# ML estimates for possibly hypothetical materials (not simulated directly)

With ML-hybrid DFT (HSE06), we obtain for PdBa4SI2 (No. 10) an estimated band gap of 0.00 eV.